A fitted model's guesses:

crystalline Mo₃TiN₄ gate electrode on a-HfSiO₄, with 7 interfacial O atoms per nm² / ML-r2SCAN meta-GGA (remark: a learned potential made the glass; this method failed a lab check) / effective work function 5.9 eV
crystalline ZrC gate electrode on a-ZrO₂ / ML-r2SCAN meta-GGA (remark: a learned potential made the glass; this method failed a lab check) / effective work function 4.4 eV
crystalline Ti₃Al gate electrode on a-HfO₂ / ML-r2SCAN meta-GGA (remark: a learned potential made the glass; this method failed a lab check) / effective work function 3.7 eV
largely disordered Ta3Be on amorphous Al2O3 / ML-r2SCAN meta-GGA (remark: a learned potential made the glass; this method failed a lab check) / effective work function 3.9 eV
Ni₃Y gate electrode on a-Al₂O₃ / ML-r2SCAN meta-GGA (remark: a learned potential made the glass; this method failed a lab check) / effective work function 3.7 eV
crystalline Mo3Ni on amorphous HfSiO4 / ML-r2SCAN meta-GGA (remark: a learned potential made the glass; this method failed a lab check) / effective work function 4.3 eV
crystalline TiWN₂ gate electrode on a-ZrO₂ / ML-r2SCAN meta-GGA (remark: a learned potential made the glass; this method failed a lab check) / effective work function 3.7 eV
Hf₃Ag gate electrode on a-Al₂O₃, with 4.5 interfacial O atoms per nm² / ML-r2SCAN meta-GGA (remark: a learned potential made the glass; this method failed a lab check) / effective work function 3.7 eV
Sr3Nb on amorphous HfSiO4 / ML-r2SCAN meta-GGA (remark: a learned potential made the glass; this method failed a lab check) / effective work function 3.6 eV
Be₃Co gate electrode on a-SiO₂ / ML-r2SCAN meta-GGA (remark: a learned potential made the glass; this method failed a lab check) / effective work function 3.8 eV
Pb₃Os gate electrode on a-HfO₂, with 7 interfacial O atoms per nm² / ML-r2SCAN meta-GGA (remark: a learned potential made the glass; this method failed a lab check) / effective work function 4.7 eV
Pb₃Pt gate electrode on a-HfO₂ / ML-r2SCAN meta-GGA (remark: a learned potential made the glass; this method failed a lab check) / effective work function 4.1 eV